Po₂GaBr₈ (Cmcm); ML-r2SCAN+U+rVV10 shifted to the HSE06 gap; direct absorption at 589 nm: 1.7 per μm
Mg3FeTeReO9 (R3m); ML-r2SCAN meta-GGA; Young's modulus: 178 GPa
CaTi7Se15 (P-3m1); ML-r2SCAN+rVV10; vibrational free energy (100 K): 25.8 meV/atom
ZrB2 on Si(001); ML-r2SCAN with HSE06 band edges (remark: this method failed a lab check); hole barrier: 0.73 eV